The following values are all machine-learning estimates of the named functional's results, rather than calculations or measurements. Some random noise has been added.

The ML-r²SCAN functional places the relaxed interfacial work of separation for a layer of TiN(001) on a substrate of RuSi(110) with 8.4 Cl atoms per square nanometre sandwiched between them (remark: not checked against measurements) at 0.4 J m-2.
Method: ML-r²SCAN; property: work of separation (relaxed, with the impurity staying on whichever surface gives the lower energy); structure: Ni(111) bonded to Hf-terminated SrHfO₃(101) with 8.3 atoms/nm² of F in between (remark: not checked against measurements); value: 1.05 J m-2.
ML-r2SCAN+rVV10 predicts the relaxed separation work for the Cu(111)/NiGe(111) stack with S impurities at 1.2e15 cm⁻² between the layers (remark: this method has passed no lab check, and failed one on pairs that react) to be 1.36 J m-2.
Density functional theory with ML-r2SCAN+rVV10 puts the interfacial work of separation for the Na(110)/LaAlO₃(101̄0) stack with 10.7 B atoms per square nanometre between the layers (remark: this method failed a lab check: a work of adhesion's change between two substrates) at 1.13 J m-2.
The work of separation after relaxation for a film of W(110) on Mo-terminated Mo₂B(001) with 1.3e15 atoms/cm² of P at the interface (remark: this method has passed no lab check, and failed one on pairs that react), according to ML-r2SCAN+rVV10, is 3.38 J m-2.
Our ML-r²SCAN estimate of the relaxed work of adhesion for the TiAl(101)/IrO₂(100) junction incorporating 7.1 atoms/nm² of Cl (remark: not checked against measurements) is 2.3 J m-2.
ML-r²SCAN predicts the relaxed work of separation (cost per unit area of detaching the film, with the impurity on the more favourable face) for an overlayer of Pt₃Sn(111) on AlF₃(011̄2) with H at 6.9 atoms per nm² at the buried interface (remark: not checked against measurements) to be about 0.18 J m-2.
Note on an interface holding an amount of Cl equivalent to 1.29 ML between Sb(0001) and CaF₂(111) (remark: this method failed a lab check: a work of adhesion's change between two substrates): interfacial work of separation (both surfaces relaxed, impurity retained by the one that binds it more strongly) with ML-r2SCAN+rVV10 is 0.3 J m-2.
The ML-r²SCAN number for the impurity-modified work of separation of TiAl(101) in contact with polar orthorhombic hafnia-structured ZrO₂(210) across an interface containing 7.8e14 Mg atoms per square centimetre (remark: not checked against measurements) is 1.2 J m-2.
Property: relaxed work of adhesion; system: Cu(111) bonded to HfSiO₄(100) with 11.5 S atoms per square nanometre in between (remark: not checked against measurements); ML-r²SCAN value: 0.2 J m-2.
Going by ML-r²SCAN, the interfacial work of separation (both surfaces relaxed, impurity retained by the one that binds it more strongly) for the Mg(0001)/Mo₂C(111) junction incorporating a sheet density of 5.1e14 Al atoms per cm² (remark: not checked against measurements) should be 2.2 J m-2.
The ML-r2SCAN+rVV10 result for the relaxed work of separation of Ag(001) bonded to WSi₂(001) with F impurities at 1.1e15 cm⁻² in between (remark: this method has passed no lab check, and failed one on pairs that react) is 0.5 J m-2.
Going by ML-r2SCAN+rVV10, the separation energy per unit area (after relaxation, impurity kept on the side that minimizes the energy) for the Ag(111)/La₂SiO₅(1̄01) interface with 9.7e14 Si atoms per square centimetre (remark: this method failed a lab check: a work of adhesion's change between two substrates) should be about 0.8 J m-2.
The entry for HfN(001) coated with NiAl(110), with N at 0.12 monolayer coverage at the boundary (remark: this method has passed no lab check, and failed one on pairs that react) records the ML-r2SCAN+rVV10 relaxed interfacial work of separation as about 2.9 J m-2.
For reference, the ML-r2SCAN+rVV10 relaxed film-substrate work of separation for CoSi₂(111) covered first with F at an areal density of 9.2 nm^-2 and then with CuZn(110) (remark: this method has passed no lab check, and failed one on pairs that react) is about 0.6 J m-2.
Within ML-r2SCAN+rVV10, the relaxed work of adhesion for Ni(111) on ZrN(110) with Cl impurities at 9.0e14 cm⁻² trapped beneath the film (remark: this method has passed no lab check, and failed one on pairs that react) comes to 0.7 J m-2.
Q: What is the ML-r²SCAN relaxed work of separation for Ag(001) on TiC(001) with 9.4 atoms of B per square nanometre between them (remark: not checked against measurements)? A: 1.9 J m-2.
The short answer is that the ML-r²SCAN relaxed separation energy per unit area for the Ni(111)/IrO₂(110) stack with 0.40 ML of Si between the layers (remark: not checked against measurements) is about 3.3 J m-2.
